Machine-learning estimates, not calculations

ML-estimated r2SCAN+rVV10 predicts that CaZn₂P₂(101̄1) covered by Ru₂Si(001) (remark: this method failed a lab check: work of separation) has a work of separation W_sep of 1.9 J/m2. ML-estimated r2SCAN+rVV10 gives RuAl₂(111) covered by CaAg(010) (remark: this method failed a lab check: work of separation) a work of separation W_sep of 1.7 J/m2. ML-estimated r2SCAN+rVV10 gives Fm-3m LaS(100) on F-43m InP(100) (remark: this method failed a lab check: work of separation) a work of separation W_sep of 1.5 J/m2. ML-estimated r2SCAN+rVV10 predicts that MgS(100) covered by MgSc₂S₄(100) has a work of separation W_sep of 0.7 J/m2.